# A fitted model's guesses for known or invented materials (not first-principles results)

1. Mg3Zr2Nb2O12 (space group R-3m): ML-r2SCAN band gap pressure coefficient 6 meV/GPa
2. Co2Sr4Ba2Si4S15 (space group P3m1, #156): ML-r²SCAN shifted to the HSE06 gap birefringence value (Δn) at λ = 589 nm 0.059
3. LiAs (space group P212121): ML-r²SCAN shifted to the HSE06 gap long-wavelength birefringence 0.34
4. MgBi2Te4 (space group R-3m, #166): ML-r²SCAN + SOC conduction-electron spin splitting 0.0 meV
5. Cu3Pt2 (space group R-3m, #166): ML-r2SCAN net magnetic moment μ 0.000 μB/atom
6. Mg16Al2Zn2Si5Os2 (space group Cm, #8): ML-r2SCAN ρλ along the worst axis 58 ×10⁻¹⁶ Ω m²
7. Cr5NiO8 (space group P2/m, #10), at 300 K: ML-r2SCAN lattice thermal diffusivity (D_lat) 7.5 mm²/s
8. Zr2Cu2PdPt2Au (space group Pm): ML-r2SCAN 11 component of the elastic stiffness tensor in Voigt notation 259 GPa
9. Ru2Mn3Mg3Y2La (space group P4mm, #99): ML-r2SCAN 700–1350 nm absorption cross section per volume of a sphere in water in the small-particle limit 4.94 μm²/μm³
10. AgPt3La2Si4 (space group P-4m2, #115): ML-r2SCAN absorptive part of the interband relative permittivity at 5 eV 8.48
11. Co2MnO5B (space group Pbam, #55): ML-r²SCAN+U energy offset of the next same-spin conduction band 0.02 eV
12. SnMgY3H6Br7 (space group P1, #1): ML-r²SCAN+rVV10 shifted to the HSE06 gap photon energy at which the direct absorption coefficient reaches 1 μm⁻¹ 3.56 eV
13. NbLaNi2O6 (space group P-1, #2): ML-r²SCAN+U magnetisation μ0M 0.002 T
14. Ag6SrO4 (space group Pnna, #52): ML-HSE06 mean atomic volume 17.0 Å^3/atom
15. W3B2 (space group I41/amd, #141): ML-r2SCAN 33 component of the elastic stiffness tensor in Voigt notation 570 GPa
16. BeLiAs2H5F4 (space group Pna21, #33): ML-r²SCAN shifted to the HSE06 gap birefringence value (Δn) at λ = 589 nm 0.067
17. CuPdMgGe (space group F-43m, #216): ML-r2SCAN absorptive part of the interband relative permittivity at 1.25 eV 4.71
18. Ca2MgSi2O7 (space group P-421m): ML-r²SCAN shifted to the HSE06 gap long-wavelength birefringence 0.0127
19. SrAg2GeSe4 (space group I-4, #82), at 300 K: ML-r²SCAN+rVV10 CV per unit volume 1.51 MJ/(m³ K)
20. Mo2GaLiO8 (space group P-1, #2): ML-r²SCAN shifted to the HSE06 gap index of refraction n for 589 nm light 2.06
21. Re3FeAl6Sc2 (space group P-31m, #162): ML-r2SCAN mass density 7.59 g/cm^3
22. Mn4ZrP2 (space group P42/mnm, #136): ML-r2SCAN mass density 6.56 g/cm^3
23. ZnCa3Se4 (space group P-43m, #215), (100) surface plane, from the bulk band edges: ML-r²SCAN+rVV10 CBM depth below vacuum 2.76 eV
24. V2Li2Cs4Br3F9 (space group P-31c, #163): ML-r²SCAN+U shifted to the HSE06 gap V-number 49.1
25. MoGe3P5 (space group P-3, #147): ML-r²SCAN+rVV10 ρλ along the worst axis 289 ×10⁻¹⁶ Ω m²
26. BaB2S4 (space group Cccm, #66), Ag_S center, in the growth that favours it most: ML-r²SCAN+rVV10 with HSE06 band edges (remark: further charges may be stable) E_f(q = -1, EF = E_VBM) 5.69 eV
27. CdMg3Te4 (space group P-43m, #215): ML-r²SCAN+rVV10 vl 3.66 km s⁻¹
28. C22H20N6SrS4 (space group R-3, #148): ML-r²SCAN + SOC spin-splitting parameter α of the conduction band 0.0000 eV Å
29. SnCoAg2S4 (space group C2, #5): ML-r2SCAN energy offset of the next same-spin conduction band 0.44 eV
30. Ag2BaTe2 (space group P-3m1, #164): ML-r²SCAN+rVV10 shifted to the HSE06 gap direct absorption coefficient at 589 nm 2.8 per μm
31. C15H10F2N2O5 (space group Pc): ML-r2SCAN r2SCAN band gap without spin-orbit coupling 2.35 eV
32. Y2Zr3Sc6W5 (space group I4/mmm): ML-r2SCAN absorptive part of the interband relative permittivity at 3 eV 15.1